We used a machine-learned model to estimate what the named method would give for every value below; these are not calculations or measurements. Some random noise has been added.

Method: ML-estimated r2SCAN; property: minimum segregation energy (interface minus semiconductor interior, at the most favourable site); structure: the PdSi (MnP type)/SiGe(110) interface with a substitutional B atom (remark: an idealized interface); value: 0.19 eV.
ML-estimated r2SCAN puts the interfacial segregation energy for an interface between Ti5Si3 (Mn5Si3 type) and SiGe(001) containing Bi substituting for Si (remark: an idealized interface) at about -1.2 eV.
At the ML-estimated r2SCAN level, the dopant segregation energy for a single Ru interstitial where Li meets Ge(111) (remark: an idealized interface) is -1.71 eV.
The ML-estimated r2SCAN data give the bulk-to-interface transfer energy (dopant energy at the best interface site minus that in the semiconductor) for an interstitial Hf atom at the interface of PdSn on Si(111) (remark: an idealized interface) as -3.43 eV.
Here the dopant segregation energy (positive if the dopant prefers the semiconductor interior to every interface site) for an extra S atom between lattice sites located at the Ge(110)/Mo3Si boundary (remark: an idealized interface) is given by ML-estimated r2SCAN as -2.0 eV.
The ML-estimated r2SCAN prediction for the interface segregation energy (referenced to the dopant inside the semiconductor, negative if the best interface site attracts it) of interstitial Co at the interface of Ge(110) with an overlayer of HfSi2 (remark: an idealized interface) is -3.8 eV.
Entry for the Ru_i defect at the buried interface of HfRh-covered Si(001) (remark: an idealized interface): ML-estimated r2SCAN best-site segregation energy (interface minus semiconductor interior) = -2.90 eV.
For reference, the ML-estimated r2SCAN dopant segregation energy (positive if the dopant prefers the semiconductor interior to every interface site) for the F interstitial at the boundary between SiGe(110) and a film of PdSi (remark: an idealized interface) is -1.3 eV.
Using ML-estimated r2SCAN, we find that the interface segregation energy (lowest-energy interface site minus semiconductor bulk site) for NiSi2 (fluorite type) on SiGe(001) with In substituting for Si at the interface (remark: an idealized interface) is -0.7 eV.
For interstitial Zn in the interfacial region of Er3Si5 (AlB2 type with ordered vacancies)/Si(110) (remark: an idealized interface), the ML-estimated r2SCAN dopant segregation energy is about -2.8 eV.
If you need the segregation energy for one Al atom in place of a host Ge atom at the interface of Os (hcp) on Ge(001) (remark: an idealized interface), ML-estimated r2SCAN gives -1.00 eV.
The dopant segregation energy (best interface site relative to the semiconductor interior, negative if the interface is preferred) for one Ge atom in place of a host Si atom where HfGe2 meets Si(110) (remark: an idealized interface), according to ML-estimated r2SCAN, is about 0.1 eV.
Property: interfacial dopant segregation energy; system: Sn substituting for Ge placed at the amorphous Ga2O3-on-Ge(001) interface (remark: an idealized interface; a learned potential made the glass); ML-estimated r2SCAN value: about -0.1 eV.
The ML-estimated r2SCAN segregation energy (negative when the best interface site is more stable than a site inside the semiconductor) for a single W interstitial at the interface that Si(001) forms with amorphous Ga2O3 (remark: an idealized interface; a learned potential made the glass) is 0.0 eV.
ML-estimated r2SCAN bulk-to-interface transfer energy (dopant energy at the best interface site minus that in the semiconductor) for a single Sb atom replacing Si at the plane of contact between Er and Si(001) (remark: an idealized interface): about -1.9 eV.
If you need the interfacial segregation energy (energy at the preferred interface site, taking the semiconductor interior as zero) for a single Na interstitial at an interface site in the Lu/Si(111) stack (remark: an idealized interface), ML-estimated r2SCAN gives -0.6 eV.
